Estimated by a model fitted to DFT

{"compound": "indium fluoride (10-14)/iron disilicide (010) junction", "method": "ML-predicted r2SCAN+rVV10", "work of separation [J/m2]": 1.48}
{"compound": "molybdenum phosphide (0001)/molybdenum(111) junction", "method": "ML-predicted r2SCAN+rVV10", "work of separation [J/m2]": 4.89}
{"compound": "divanadium carbide (110)/LiTl(100) junction", "method": "ML-predicted r2SCAN+rVV10", "work of separation [J/m2]": 2.57}
{"compound": "rhenium(0001)/C-terminated Ti3AlC(001) interface", "method": "ML-predicted r2SCAN+rVV10", "remark": "this method has passed no lab check, and failed one on pairs that react", "work of separation [J/m2]": 4.52}
{"compound": "Pnma Ru2Si(010) on P-3m1 Hf2N2S(01-11)", "method": "ML-predicted r2SCAN+rVV10", "remark": "this method failed a lab check: work of separation", "work of separation [J/m2]": 2.04}
{"compound": "chromium(111)/rhombohedral molybdenum disulfide (0001) junction", "method": "ML-predicted r2SCAN+rVV10", "remark": "this method failed a lab check: work of separation", "work of separation [J/m2]": 1.64}
{"compound": "dimolybdenum carbide (010)/tin selenide (100) [Pnma] junction", "method": "ML-predicted r2SCAN+rVV10", "remark": "this method failed a lab check: work of separation", "work of separation [J/m2]": 2.03}
{"compound": "P63/mmc Ru(10-10) on R-3m RbLuS2(0001)", "method": "ML-predicted r2SCAN+rVV10", "remark": "this method failed a lab check: work of separation", "work of separation [J/m2]": 0.55}
{"compound": "palladium silicide (0001)/boron phosphide (111)B junction", "method": "ML-predicted r2SCAN+rVV10", "remark": "this method failed a lab check: work of separation", "work of separation [J/m2]": 2.58}
{"compound": "copper(100)/ruthenium disulfide (100) junction", "method": "ML-predicted r2SCAN+rVV10", "remark": "this method failed a lab check: work of separation", "work of separation [J/m2]": 1.94}
{"compound": "SrGa4O7(100)/CaGa4O7(100) junction", "method": "ML-predicted r2SCAN+rVV10", "work of separation [J/m2]": 2.77}
{"compound": "P63mc MgTe(11-20) on P63mc ZnO(11-20)", "method": "ML-predicted r2SCAN+rVV10", "work of separation [J/m2]": 0.97}
{"compound": "bismuth(0001)/Ti3O(10-10) junction", "method": "ML-predicted r2SCAN+rVV10", "work of separation [J/m2]": 2.05}
{"compound": "yttrium diboride (10-11)/zirconium triselenide (001) junction", "method": "ML-predicted r2SCAN+rVV10", "remark": "this method failed a lab check: work of separation", "work of separation [J/m2]": 1.57}
{"compound": "Pm-3m ZrIr3(111) on I4/mcm W5Si3(110)", "method": "ML-predicted r2SCAN+rVV10", "work of separation [J/m2]": 5.13}
{"compound": "P213 CoSi(100) on Pm-3n Cr3Si(100)", "method": "ML-predicted r2SCAN+rVV10", "work of separation [J/m2]": 4.7}